Surrogate-model predictions

ML-estimated r2SCAN+rVV10 predicts that ZrMo2 (111) [Fd-3m] deposited on HfSe3 (001) [P2_1/m] (remark: this method failed a lab check: work of separation) has a work of separation of 2.71 J/m².
ML-estimated r2SCAN+rVV10 predicts that P63/mmc Zr(10-11) on Pnma YScO3(001) (remark: this method failed a lab check: work of separation) has a work of separation of 2.36 J/m².
ML-estimated r2SCAN+rVV10 gives ZnTe (111)A [F-43m] deposited on Cs2O (0001) [R-3m] a work of separation of 0.29 J/m².
ML-estimated r2SCAN+rVV10 predicts that the Ni (111)/PtSi (011) interface (remark: this method has passed no lab check, and failed one on pairs that react) has a work of separation of 3.57 J/m².
ML-estimated r2SCAN+rVV10 gives Pt2Ge (10-10) [P-62m] deposited on RuGe (100) [P2_13] (remark: this method failed a lab check: work of separation) a work of separation of 3.09 J/m².
ML-estimated r2SCAN+rVV10 gives CsF (100) [Fm-3m] deposited on CdZnTe2 (001) [P-4m2] [zincblende (100)] a work of separation of 0.32 J/m².
ML-estimated r2SCAN+rVV10 predicts that CrO2 (110) [P4_2/mnm] deposited on CaCd2As2 (0001) [P-3m1] (remark: this method failed a lab check: work of separation) has a work of separation of 1.09 J/m².
ML-estimated r2SCAN+rVV10 predicts that BaTiSi3O9 (0001) [P-6c2] deposited on MgPSe3 (0001) [R-3] has a work of separation of 0.34 J/m².
ML-estimated r2SCAN+rVV10 predicts that Ru (0001) [P6_3/mmc] deposited on MgI2 (0001) [P-3m1] (remark: this method failed a lab check: work of separation) has a work of separation of 0.45 J/m².
ML-estimated r2SCAN+rVV10 predicts that YGe (111) [Cmcm] deposited on Ac2O3 (0001) [P-3m1] (remark: this method failed a lab check: work of separation) has a work of separation of 1.28 J/m².
ML-estimated r2SCAN+rVV10 gives the CuZn (110)/MoO3 (100) interface (remark: this method failed a lab check: a work of adhesion's change between two substrates) a work of separation of 0.83 J/m².
ML-estimated r2SCAN+rVV10 gives LuS (100) [Fm-3m] deposited on YB12 (111) [Fm-3m] a work of separation of 3.64 J/m².
ML-estimated r2SCAN+rVV10 gives I41/a SrWO4(112) on Pnma MoO3(100) a work of separation of 0.4 J/m².
ML-estimated r2SCAN+rVV10 gives Gd3GaO6 (110) [Cmc2_1] deposited on LaAlO3 (01-12) [R-3c] a work of separation of 1.79 J/m².
ML-estimated r2SCAN+rVV10 gives LuRh2 (100) [Fd-3m] deposited on ZnSnF6 (01-12) [R-3] (remark: this method failed a lab check: work of separation) a work of separation of 3.43 J/m².
ML-estimated r2SCAN+rVV10 gives NiGe (001) [Pnma] deposited on SrO (100) [Fm-3m] (remark: this method failed a lab check: work of separation) a work of separation of 0.91 J/m².
ML-estimated r2SCAN+rVV10 predicts that MnIr (112) [P4/mmm] deposited on Na2PtO2 (011) [Immm] (remark: this method failed a lab check: work of separation) has a work of separation of 1.4 J/m².
ML-estimated r2SCAN+rVV10 predicts that Pm-3m TaIr3(111) on P63/mmc Cr2AlC(0001) has a work of separation of 6.37 J/m².
ML-estimated r2SCAN+rVV10 predicts that Cu6Sn5 (100) [C2/c] deposited on SrMg (110) [Pm-3m] has a work of separation of 1.77 J/m².
ML-estimated r2SCAN+rVV10 predicts that Fm-3m TaC(100) on Pm-3m PrHg(110) has a work of separation of 1.83 J/m².
ML-estimated r2SCAN+rVV10 predicts that Tc (10-10) [P6_3/mmc] deposited on Bi (01-12) [R-3m] has a work of separation of 2.39 J/m².
ML-estimated r2SCAN+rVV10 gives TaNi3 (001) [Pmmn] deposited on PbBrF (001) [P4/nmm] (remark: this method failed a lab check: work of separation) a work of separation of 0.67 J/m².
ML-estimated r2SCAN+rVV10 gives ScPd3 (111) [Pm-3m] deposited on ZnO (0001)B [P6_3mc] (remark: this method failed a lab check: work of separation) a work of separation of 2.41 J/m².
ML-estimated r2SCAN+rVV10 predicts that GaSb (100) [F-43m] deposited on OsP2 (101) [Pnnm] has a work of separation of 1.78 J/m².
ML-estimated r2SCAN+rVV10 gives ScB2 (0001) [P6/mmm] deposited on MnPt (101) [P4/mmm] a work of separation of 4.59 J/m².
ML-estimated r2SCAN+rVV10 predicts that Fm-3m Ag(100) on Cmcm AgCuS(010) (remark: this method failed a lab check: work of separation) has a work of separation of 1.26 J/m².
ML-estimated r2SCAN+rVV10 gives Li2Se (111) [Fm-3m] deposited on Rb2O (111) [Fm-3m] a work of separation of 0.59 J/m².
ML-estimated r2SCAN+rVV10 predicts that Zr2InN (0001) [P6_3/mmc] deposited on SrCuAs (10-10) [P6_3/mmc] (remark: this method failed a lab check: work of separation) has a work of separation of 2 J/m².
ML-estimated r2SCAN+rVV10 predicts that Sr (10-10) [P6_3/mmc] deposited on SrNb4O6 (001) [P4/mmm] has a work of separation of 1.9 J/m².
ML-estimated r2SCAN+rVV10 predicts that MoP2 (111) [Cmc2_1] deposited on TiS3 (001) [P2_1/m] (remark: this method failed a lab check: work of separation) has a work of separation of 0.45 J/m².
ML-estimated r2SCAN+rVV10 predicts that NbB2 (11-20) [P6/mmm] deposited on NiSb2 (010) [Pnnm] has a work of separation of 1.65 J/m².
ML-estimated r2SCAN+rVV10 gives TaAs (101) [I4_1md] deposited on TiN (100) [Fm-3m] a work of separation of 1.32 J/m².